Estimates for ideal, clean interfaces

When HoTe(100) on TmNiSb(110) is calculated with estimated r2SCAN+rVV10 (remark: this method failed a lab check: work of separation), the work of separation is 1.43 J/m².
When AlGaN2(010) [wurtzite (10-10)] on BaI2(001) is calculated with estimated r2SCAN+rVV10, the work of separation is 0.69 J/m².
We ran estimated r2SCAN+rVV10 on tetragonal YSi2(103) on NiS(10-11) and found that its work of separation is 1.79 J/m².
We ran estimated r2SCAN+rVV10 on Pm-3m YAg(110) on Cmcm Zr3AlN(021) and found that its work of separation is 2.59 J/m².